Calculated results with some random noise added

wurtzite GaN (P63mc), zinc on the gallium site paired with a F_i interstitial by approximate HSE06 (remark: Zn_Ga–F_i can rearrange into a lower defect; F_i can rearrange into a lower defect) => E_B (neutral) 1.14 eV
diamond cubic Si (Fd-3m), B at a Si site next to substitutional Ga on the Si sublattice by approximate HSE06 => binding energy (positive if they attract) (B_Si(-1) + Ga_Si(-1) + h⁺ → B_Si–Ga_Si(-1)) 0.37 eV
hexagonal La2O3 (P-3m1), Al_La-Si_La pair by approximate HSE06 => complex binding energy with E_F at the host's own trapped hole's level 0.35 eV
HfSiO4 (I41/amd), silicon in place of one hafnium atom paired with yttrium on the hafnium site by approximate HSE06 => fixed-charge binding energy (q = 0) 0.24 eV
4H-SiC, Sc_Si-Si_C pair by approximate HSE06 => binding energy (positive if they attract) (between neutral defects) 0.53 eV
monoclinic HfO2, tin on the hafnium site beside a carbon atom occupying an oxygen site by approximate HSE06 => stabilization energy of the pair in C_O(-2) + Sn_Hf(0) → C_O–Sn_Hf(-2) 1.36 eV
α-Al2O3, Y at a site normally held by Al with N occupying one O site as its nearest neighbour by approximate HSE06 => energy lowering upon pairing, N_O(0) + Y_Al(0) → N_O–Y_Al(0) 0 eV
β-Ga2O3, C on O's site next to interstitial H by approximate HSE06 => defect-pair binding energy for C_O(0) + H_i(+1) → C_O–H_i(+1) 0.08 eV